# ML estimates for materials that may not exist (not calculations)

formula; symmetry; system; method; E_form [eV]
La2YCBi; P4/mmm, tetragonal; neutral Bi vacancy, Bi-rich; ML-DFT (r2SCAN); 3.71
Au3CuZr4; Pmmn, orthorhombic; neutral Cu vacancy, Cu-rich; ML-DFT (r2SCAN); 1.46
Fe2P; Pnma, orthorhombic; neutral Fe vacancy, Fe-rich; ML-DFT (r2SCAN); 0.66
Pt2Ca2Si; Fdd2, orthorhombic; neutral Ca vacancy, Ca-rich; ML-DFT (r2SCAN); 2.25
BiLaO3; Ibca, orthorhombic; neutral Bi vacancy, Bi-rich; ML-DFT (r2SCAN); 4.79
TiFeYCaO6; P21, monoclinic; neutral O vacancy, O-rich; ML-DFT (r2SCAN); 4.65
InSiSe3; C2/m, monoclinic; neutral In vacancy, In-rich; ML-DFT (r2SCAN); 2.60
CeSiO; Cmcm, orthorhombic; neutral Si vacancy, Si-rich; ML-r²SCAN+U; 1.44
RuFeMn2N4; P1, triclinic; neutral Fe vacancy, Fe-rich; ML-DFT (r2SCAN); 1.65
Be2CON2; P63cm; neutral C vacancy, C-rich; ML-DFT (r2SCAN); 3.64
V3As2; C2/m, monoclinic; neutral As vacancy, As-rich; ML-DFT (r2SCAN); 3.50
Ta2MgRa3O9; P-3m1, trigonal; neutral Ra vacancy, Ra-rich; ML-DFT (r2SCAN); 9.73
Li2Rb3I5; Imm2, orthorhombic; neutral Li vacancy, Li-rich; ML-r²SCAN+rVV10; 3.58
TaTi2Ge; Cmcm, orthorhombic; neutral Ti vacancy, Ti-rich; ML-DFT (r2SCAN); 2.70
SnSe; Ama2, orthorhombic; neutral Se vacancy, Se-rich; ML-r²SCAN+D4; 2.20
MgTa2O6; P42/mnm; neutral O vacancy, O-rich; ML-DFT (r2SCAN); 6.73
CaIn3Nb3; Cmcm, orthorhombic; neutral In vacancy, In-rich; ML-DFT (r2SCAN); 2.17
Co8Fe9Y2; R-3m, rhombohedral; neutral Y vacancy, Y-rich; ML-DFT (r2SCAN); 3.68
Y2In2Pd; I4/mmm; neutral Y vacancy, Y-rich; ML-DFT (r2SCAN); 2.41
CdCu2SiSe4; I-42m, tetragonal; neutral Cd vacancy, Cd-rich; ML-r²SCAN+rVV10; 1.50
Fe2AlCo; Cmcm, orthorhombic; neutral Al vacancy, Al-rich; ML-DFT (r2SCAN); 2.59
Au4Gd2O9; P42/mnm, tetragonal; neutral O vacancy, O-rich; ML-DFT (r2SCAN); 2.01
TiCa7As6; Ibam, orthorhombic; neutral As vacancy, As-rich; ML-DFT (r2SCAN); 3.53
tetragonal BaCN2; -; neutral N vacancy, N-rich; ML-r²SCAN+rVV10; 3.41
Sn2Ru2Sr; I4/mmm, tetragonal; neutral Sr vacancy, Sr-rich; ML-DFT (r2SCAN); 3.75
La4Ni3O12; R-3; neutral O vacancy, O-rich; ML-DFT (r2SCAN); 1.17
PdCuO3; R-3, rhombohedral; neutral Cu vacancy, Cu-rich; ML-DFT (r2SCAN); 2.94
Au6Cd4Sc3Mg5Rb2; P63/mmc, hexagonal; neutral Mg vacancy, Mg-rich; ML-DFT (r2SCAN); 1.44
YAs2; Fd-3m, cubic; neutral Y vacancy, Y-rich; ML-DFT (r2SCAN); 5.53
B6Se3S2; R-3m, rhombohedral; neutral Se vacancy, Se-rich; ML-r²SCAN+rVV10; 3.86
RuInP; P-62m; neutral P vacancy, P-rich; ML-DFT (r2SCAN); 1.75
Ga4Nb2Ca; I4/mmm, tetragonal; neutral Nb vacancy, Nb-rich; ML-DFT (r2SCAN); 2.05